Machine-learning estimates, not calculations

* monoclinic ZrO2 in P21/c, nearest-neighbour pair of Be at a site normally held by Zr and substitutional Si on the Zr site: ML-predicted HSE06 (remark: shallow levels aren't counted) -3/-4 level, VBM-referenced 5.2 eV
* monoclinic HfO2, F substituting for O in the first coordination shell of substitutional Be on the Hf site: surrogate HSE06 (remark: shallow levels aren't counted) transition level above valence band (+2/+1) 0.44 eV